{"formula": "ScPt3/AlN(10-10)", "xc": "ML-r2SCAN with HSE06 band edges", "remark": "this method failed a lab check", "barrier height ΦBn [eV]": 2.92}
{"formula": "YNi/O-terminated diamond(100)", "xc": "ML-r2SCAN with HSE06 band edges", "remark": "this method failed a lab check", "barrier height ΦBn [eV]": 3.97}
{"formula": "WGe2 on AlN(000-1)", "xc": "ML-r2SCAN with HSE06 band edges", "remark": "this method failed a lab check", "barrier height ΦBn [eV]": 2.52}
{"formula": "HfMo2/SiGe(110)", "xc": "ML-r2SCAN with HSE06 band edges", "remark": "this method failed a lab check", "barrier height ΦBn [eV]": 0.54}
{"formula": "Ti3Pt5 on O-terminated diamond(110)", "xc": "ML-r2SCAN with HSE06 band edges", "remark": "this method failed a lab check", "barrier height ΦBn [eV]": 3.17}
{"formula": "Ta3B4/GaN(000-1)", "xc": "ML-r2SCAN with HSE06 band edges", "remark": "this method failed a lab check", "barrier height ΦBn [eV]": 0.55}
{"formula": "Nb3Os/GaN(0001)", "xc": "ML-r2SCAN with HSE06 band edges", "remark": "this method failed a lab check", "barrier height ΦBn [eV]": 0.66}
{"formula": "CaAl2/InAlP2(001)", "xc": "ML-r2SCAN with HSE06 band edges", "remark": "this method failed a lab check", "barrier height ΦBn [eV]": 0.74}
{"formula": "ZrRu2/Si(100), with Ca segregated at the interface", "xc": "ML-r2SCAN with HSE06 band edges", "remark": "this method failed a lab check", "barrier height ΦBn [eV]": 0.33}
{"formula": "La2Ni3/SiGe(100)", "xc": "ML-r2SCAN with HSE06 band edges", "remark": "this method failed a lab check", "barrier height ΦBn [eV]": 0.46}
{"formula": "Nb4N5/α-Ga2O3(11-20)", "xc": "ML-r2SCAN with HSE06 band edges", "remark": "this method failed a lab check", "barrier height ΦBn [eV]": 0.55}
{"formula": "HfMo2/Ge(110)", "xc": "ML-r2SCAN with HSE06 band edges", "remark": "this method failed a lab check", "barrier height ΦBn [eV]": 0.49}
{"formula": "MgIr2/AlSb(001)", "xc": "ML-r2SCAN with HSE06 band edges", "remark": "this method failed a lab check", "barrier height ΦBn [eV]": 0.89}
{"formula": "ZrAg/InAlP2(001)", "xc": "ML-r2SCAN with HSE06 band edges", "remark": "this method failed a lab check", "barrier height ΦBn [eV]": 0.93}
{"formula": "Sn on SiGe(001)", "xc": "ML-r2SCAN with HSE06 band edges", "remark": "this method failed a lab check", "barrier height ΦBn [eV]": 0.70}
{"formula": "GdSi/O-terminated diamond(111)", "xc": "ML-r2SCAN with HSE06 band edges", "remark": "this method failed a lab check; 4f levels left out", "barrier height ΦBn [eV]": 3.01}